All values below are estimates from a machine-learned model of what the named method would give, not calculations or measurements. Some random noise has been added.

Turning to one Mn atom in an interstitial position at the interface between AuAl2 and Si(001) (remark: an idealized interface), the ML-predicted DFT (r2SCAN) bulk-to-interface transfer energy (dopant energy at the best interface site minus that in the semiconductor) amounts to -2.0 eV.
As for Bi on O's site next to interstitial Sc in cubic Y2O3 (Ia-3), the binding energy (positive if they attract) (between neutral defects) with ML-predicted hybrid DFT (HSE06) comes out at 4.2 eV.
For the interface segregation energy of Mg substituting for Si at an interface site in the Ta/Si(001) stack (remark: an idealized interface), ML-predicted DFT (r2SCAN) yields -3.5 eV.
For interstitial Au at an interface site in the Zr2Rh (relaxed from COD 1524522)/Ge(111) stack (remark: an idealized interface), the solute segregation energy (energy with the dopant at its preferred interface site less that with it in the semiconductor) at the ML-predicted DFT (r2SCAN) level of theory is about -3.2 eV.
